Q: What does ML-r2SCAN+rVV10 give for the (10-14) surface of CsCrTe2 (R-3m)?
A: The surface energy per unit area is 0.3 J m⁻².

Task: estimate the ML-DFT (r2SCAN) result for VMg5Si (P4/nmm).
Answer: B_0 53 GPa